Machine-learning estimates, not calculations

With ML-HSE06, we obtain for the Co–Cd complex (Coᵢ–Cd_Hf) in ferroelectric orthorhombic HfO₂ (remark: shallow levels aren't counted) an ε(-/2-) − Ev of 4.71 eV.